Estimated by a model fitted to DFT

| crystal | symmetry | case | method | remark | result |
|---|---|---|---|---|---|
| bixbyite indium oxide | Ia-3, no. 206 | nearest-neighbor Be_In–Cu_In pair | ML-HSE06 | shallow levels aren't counted | E(+/2+) - E_VBM 0.12 eV |
| monoclinic hafnium oxide | - | nearest-neighbor Nb_Hf–Ta_Hf pair | estimated HSE06 | shallow levels aren't counted | E(0/+) - E_VBM 4.25 eV |
| α-quartz silica | P3221, no. 154 | nearest-neighbor Sn_Si–Y_Si pair | ML-HSE06 | shallow levels aren't counted | E(0/+) - E_VBM 1.07 eV |